A fitted model's guesses for possibly hypothetical materials (not first-principles results).

| Crystal | Symmetry | Case | Functional | Remark | Result |
|---|---|---|---|---|---|
| Re(0001) on Mo-ended Mo3Si(001) (A15 structure) | - | - | ML-r²SCAN+rVV10 | this method failed a lab check | work of separation 4.53 J m⁻² |
| Li4MnFeO6 | C2 | - | ML-HSE06 | - | high-frequency dielectric constant 5.20 |
| Ba₃Tc₂O₇ | Cmc2₁, No. 36 | Va_O migration, path: the easiest | ML-r²SCAN on a learned potential's paths | - | migration barrier Em 1.19 eV |
| KTiTe₂ | P3̄m1, No. 164 | (0001)-oriented surface | ML-r2SCAN | - | specific surface energy 0.39 J m⁻² |